Estimated by a model fitted to DFT

formula	functional	remark	work of separation [J/m^2]
hexagonal CdS (10-10) on a monoclinic HgCdO₂ (100) substrate	surrogate r²SCAN+rVV10	-	0.6
B-type pentoxide-structured Ta₂O₅ (110) covered by Li (110)	surrogate r²SCAN+rVV10	this method failed a lab check: a work of adhesion's change between two substrates	2.2
TiO₂ (001) (anatase type) covered by Al (001)	surrogate r²SCAN+rVV10	this method failed a lab check: a work of adhesion's change between two substrates	1.2
orthorhombic CaSnO₃ (010) on an orthorhombic Rb₂Se₃ (010) substrate	surrogate r²SCAN+rVV10	-	0.8
Pbcn FeAl3Si2(001) on P4/mmm CuAu(001)	surrogate r²SCAN+rVV10	-	3.6
cubic LiGa (111) on a trigonal Sc₂C (0001) substrate	surrogate r²SCAN+rVV10	-	1.6
tetragonal Mo₅Ge₃ (110) on a tetragonal Nb₅Se₄ (100) substrate	surrogate r²SCAN+rVV10	-	1.4
I4/mmm Ba2ZnN2(110) on Fd-3m Ge(100)	surrogate r²SCAN+rVV10	-	1.3
hexagonal LiPd (10-10) on a hexagonal MoS₂ (0001) substrate	surrogate r²SCAN+rVV10	this method failed a lab check: work of separation	1.4
cubic CaTe (100) on a cubic RbF (100) substrate	surrogate r²SCAN+rVV10	-	0.4
cubic Cu (100) on an orthorhombic SrCaSi (101) substrate	surrogate r²SCAN+rVV10	this method failed a lab check: work of separation	2
cubic Fe (110) on a tetragonal Ni₂B (110) substrate	surrogate r²SCAN+rVV10	-	4.4